Within ML-r2SCAN, PtK2O2 in P-3m1 is found to have an effective mass of holes in the a–b plane of 9.5 m_e.
Within ML-r2SCAN, RbPdAgF6 in P4_2nm is found to have an effective mass of holes in the a–b plane of 6.2 m_e.
SrMnS2O8 in R-3 was studied in ML-r2SCAN+U, where its effective mass of holes in the a–b plane equals 4.8 m_e.
Within ML-r2SCAN+rVV10, LaCaRbCl6 in P-31c is found to have an effective mass of holes in the a–b plane of 16.6 m_e.
Within ML-r2SCAN+U, UBa4Te3O12 in I4/mmm is found to have an effective mass of holes in the a–b plane of 0.70 m_e.
Within ML-r2SCAN+rVV10, SnMgAcBr in R-3m is found to have an effective mass of holes in the a–b plane of 1.08 m_e.
Cu2SnBr6 in R-3 was studied in ML-r2SCAN+rVV10, where its effective mass of holes in the a–b plane equals 2.91 m_e.
Within ML-r2SCAN+U, ZrInRbCl6 in P-31c is found to have an effective mass of holes in the a–b plane of 7.7 m_e.
Cs2SI4 in I4/mmm was studied in ML-r2SCAN+rVV10, where its effective mass of holes in the a–b plane equals 2.93 m_e.
Al2Ra3O5I2 in I4/mmm was studied in ML-r2SCAN, where its effective mass of holes in the a–b plane equals 0.75 m_e.
ZrLiBO4 in I-4 was studied in ML-r2SCAN, where its effective mass of holes in the a–b plane equals 4.0 m_e.
SrK2SnCl6 in R3 was studied in ML-r2SCAN+rVV10, where its effective mass of holes in the a–b plane equals 5.7 m_e.
Within ML-r2SCAN, In3K2FrF12 in R-3m is found to have an effective mass of holes in the a–b plane of 15.0 m_e.
Ge2H5CuINS in P31c was studied in ML-r2SCAN+rVV10, where its effective mass of holes in the a–b plane equals 1.76 m_e.
Within ML-r2SCAN+rVV10, Ca4KAs3O in I4/mcm is found to have an effective mass of holes in the a–b plane of 0.80 m_e.
SnMnLi2Se4 in I-4 was studied in ML-r2SCAN+rVV10, where its effective mass of holes in the a–b plane equals 2.15 m_e.